Estimates for ideal, clean interfaces

Within ML-predicted r2SCAN+rVV10, Pm-3m SrTl(111) on a P213 PdGa(100) substrate is found to have a work of separation of 1.74 J/m².

Within ML-predicted r2SCAN+rVV10, Fm-3m Ag(111) on a F-43m CdS(110) substrate (remark: this method failed a lab check: work of separation) is found to have a work of separation of 0.9 J/m².

Within ML-predicted r2SCAN+rVV10, P4/mmm CoPt(101) on P42/mnm GeO2(101) (remark: this method failed a lab check: work of separation) is found to have a work of separation of 1.92 J/m².

P-3m1 Ta2C(10-10) on a P63/mmc BaAgSb(10-12) substrate was studied in ML-predicted r2SCAN+rVV10 (remark: this method failed a lab check: work of separation), where its work of separation equals 2.2 J/m².

Within ML-predicted r2SCAN+rVV10, Fm-3m Al(111) on an I41/amd Sn(110) substrate is found to have a work of separation of 1.29 J/m².

Fd-3m LaRh2(110) on a P63/mcm Hf5Ge3(10-10) substrate was studied in ML-predicted r2SCAN+rVV10, where its work of separation equals 4.82 J/m².

R-3m NaRhO2(10-14) on an I-4 ZnGa2Te4(100) substrate was studied in ML-predicted r2SCAN+rVV10, where its work of separation equals 0.5 J/m².

Within ML-predicted r2SCAN+rVV10, Pmmn Ag3Sn(100) on a Pm-3m PdCu3(111) substrate is found to have a work of separation of 2.45 J/m².

Within ML-predicted r2SCAN+rVV10, Fm-3m Pt(111) on an I4/mcm Mo5Ge3(100) substrate is found to have a work of separation of 3.63 J/m².

P63/mmc Tc(0001) on P212121 Ag2SiO3(001) was studied in ML-predicted r2SCAN+rVV10 (remark: this method failed a lab check: work of separation), where its work of separation equals 2.55 J/m².

Pm-3m ThRh3(110) on a P63mc InN(11-20) substrate was studied in ML-predicted r2SCAN+rVV10 (remark: this method failed a lab check: work of separation), where its work of separation equals 2.78 J/m².

Fm-3m Al(111) on a Pm-3m KZnF3(110) substrate was studied in ML-predicted r2SCAN+rVV10 (remark: this method failed a lab check: work of separation), where its work of separation equals 0.73 J/m².

Fm-3m Au(100) on a Pm-3m SrHg(110) substrate was studied in ML-predicted r2SCAN+rVV10, where its work of separation equals 2.29 J/m².

Within ML-predicted r2SCAN+rVV10, Fd-3m Ti2C(111) on a Pm-3n W(111) substrate is found to have a work of separation of 5.2 J/m².

P63/mmc Zr2N2S(0001) on a Pna21 ZnCl2(100) substrate was studied in ML-predicted r2SCAN+rVV10, where its work of separation equals 1.06 J/m².

Pmc21 AlGaN2(010) [wurtzite (10-10)] on a Pnma Sr2Si(100) substrate was studied in ML-predicted r2SCAN+rVV10, where its work of separation equals 1.54 J/m².

I41/amd Zr9S2(001) on a P-62m Pd2Ge(10-10) substrate was studied in ML-predicted r2SCAN+rVV10, where its work of separation equals 4.04 J/m².

Within ML-predicted r2SCAN+rVV10, Pt(111) on WO2(100) (tugarinovite structure) (remark: this method has passed no lab check, and failed one on pairs that react) is found to have a work of separation of 2 J/m².

Al-terminated 211 MAX-structured Nb2AlC(0001) covered by Pd(111) was studied in ML-predicted r2SCAN+rVV10 (remark: this method has passed no lab check, and failed one on pairs that react), where its work of separation equals 4.93 J/m².

I41/amd ScVO4(101) on P4mm BaTiO3(110) was studied in ML-predicted r2SCAN+rVV10, where its work of separation equals 1.37 J/m².

P4/nmm BaHCl(001) on an I4/mmm Ba2ZrO4(001) substrate was studied in ML-predicted r2SCAN+rVV10, where its work of separation equals 0.45 J/m².

P42/mnm MgH2(110) on F-43m LiAlGe(110) was studied in ML-predicted r2SCAN+rVV10, where its work of separation equals 0.73 J/m².

orthorhombic perovskite-structured YAlO3(100) covered by Pb(111) was studied in ML-predicted r2SCAN+rVV10 (remark: this method failed a lab check: a work of adhesion's change between two substrates), where its work of separation equals 0.6 J/m².

C2/c CaAl4O7(110) on an I41/amd LuVO4(110) substrate was studied in ML-predicted r2SCAN+rVV10, where its work of separation equals 2.02 J/m².

Within ML-predicted r2SCAN+rVV10, Pnma HfSi(110) on Pnma Pd3B(001) is found to have a work of separation of 3.48 J/m².

C2/m Ni3Sn4(100) on a Pmc21 InGaN2(010) [wurtzite (10-10)] substrate was studied in ML-predicted r2SCAN+rVV10 (remark: this method failed a lab check: work of separation), where its work of separation equals 2.35 J/m².

Pm-3n W(100) on a Pm-3m Ni3Si(100) substrate was studied in ML-predicted r2SCAN+rVV10, where its work of separation equals 6.19 J/m².

Within ML-predicted r2SCAN+rVV10, Al(001) on InTaO4(010) (wolframite structure) (remark: this method failed a lab check: a work of adhesion's change between two substrates) is found to have a work of separation of 1.68 J/m².

P4/mmm FeNi(100) on a Fm-3m ZrN(100) substrate was studied in ML-predicted r2SCAN+rVV10, where its work of separation equals 2.53 J/m².

Within ML-predicted r2SCAN+rVV10, C2/m NbAs2(20-1) on an I41/a SrZnF4(101) substrate (remark: this method failed a lab check: work of separation) is found to have a work of separation of 0.89 J/m².

Within ML-predicted r2SCAN+rVV10, Sb(0001) on TiSi(110) (FeB structure) (remark: this method has passed no lab check, and failed one on pairs that react) is found to have a work of separation of 0.94 J/m².

Within ML-predicted r2SCAN+rVV10, Pm-3m ScAl3(111) on a Pm-3m SrHg(110) substrate is found to have a work of separation of 1.6 J/m².